# Approximate values from a learned model for real and hypothetical materials (not simulated directly)

crystal	space group	system	theory	remark	result
Ag2HfF6	P-62m	O substitutional on F (OF)	ML-r2SCAN with HSE06 band edges	further charges may be stable	(0/-) acceptor level above the valence band 2.19 eV
RuAl/GaAs(110) Schottky contact	-	-	ML-r²SCAN	-	energy per unit interface area 1.05 J m⁻²
amorphous Hf88Mg8Sr4 oxynitride with 6% N	-	-	ML-r2SCAN+rVV10	a learned potential made the glass	formation energy per atom -3.56 eV per atom
Cmmm Ta5B6(010) on Fddd RuAl2(001)	-	-	ML-r2SCAN+rVV10	this method failed a lab check	work of separation 4.34 J m⁻²
LaCrSe3	Pnma	Cr and La on each other's sites, charge: 0	ML-r²SCAN	-	close anti-site pair energy 3.41 eV
amorphous Mg0.86Al0.14O1.07	-	-	ML-r2SCAN with HSE06's shift	a learned potential made the glass; this method failed a lab check	predicted E_g (Tauc) 4.30 eV
Hf3SnGe2C2N4	P21	-	ML-r²SCAN	-	average lattice thermal conductivity κ_L at 300 K without isotope scattering (Boltzmann transport equation, r2SCAN) 11.2 W/mK
SnFe7(PO4)8	Pm	-	ML-r2SCAN+U	-	conduction-band effective mass 23.0 m_e
UP2S7	Fddd	-	ML-r2SCAN+rVV10	without LO-TO splitting	highest phonon wavenumber at q = 0 (without LO–TO splitting) 630 cm-1
1L ZrS2 on a Tl(10-10) electrode	-	-	ML-r2SCAN+rVV10	-	unrelaxed W_sep 0.56 J m⁻²
amorphous SiZrAlOxNy (Si:Zr:Al = 81:11:8, O:N = 40:60)	-	-	ML-r²SCAN	a learned potential made the glass	dielectric constant κ (static) 8.7
interface of SrHfO3 with Ba0.5Ca0.5Sn0.75Ge0.25O3, (001) orientation, at the in-plane lattice constant of GdScO3	-	-	an ML model of a dielectric-dependent hybrid + spin-orbit coupling	this method failed a lab check	electron barrier from the first layer into the second layer -2.76 eV
Ta3Ti	P63/mmc	(11-21) slab	ML-r²SCAN	-	work function Φ 4.06 eV
C4K2CaN2O2	C2/c	-	ML-r2SCAN+rVV10	-	predicted VBM–CBM gap 4.20 eV
amorphous Y0.53Si0.32Al0.15O1.66	-	-	ML-r2SCAN with HSE06's shift	a learned potential made the glass; this method failed a lab check	predicted E_g (Tauc) 6.06 eV
RbSbF4	Pbam	(031) slab, from the bulk band edges	ML-r²SCAN	-	valence band maximum below the vacuum level 6.93 eV
Sr2YAgS4	P2/m	(10-1) surface, from the bulk band edges	ML-HSE06	-	valence band maximum below the vacuum level 4.82 eV
Zr5Rh4Si10	P4/mbm	-	ML-PBEsol	-	electron-phonon resistivity at 300 K 88 μΩ·cm
amorphous Sc0.54Y0.28Ta0.18O1.68	-	-	an ML model of a learned potential	-	dens. 5.14 g/cc
Th3Zr3U2N12	Pmc21	-	ML-r2SCAN+rVV10	-	average lattice thermal conductivity κ_L at 300 K without isotope scattering (Boltzmann transport equation, r2SCAN) 3.4 W/mK
amorphous As18S12Se70	-	-	an ML model of a learned potential	-	dens. 3.91 g/cc
interface of Al0.125Ga0.875As0.1875Sb0.8125 with Al0.0625In0.9375As, (001) orientation, at the in-plane lattice constant of GaSb	-	-	ML-HSE06 + spin-orbit coupling	this method failed a lab check	electron barrier from the first layer into the second layer -0.68 eV
C15 MgCu2(100)/cubic LiBr(100) interface	-	-	ML-r2SCAN+rVV10 with HSE06 band edges	this method failed a lab check	n-type SBH 2.51 eV
ZnAl2O4	Fd-3m	F on O's site, in the growth that favours it most	ML-r2SCAN with HSE06 band edges	further charges may be stable	formation energy (E_F = E_g/2) 0.19 eV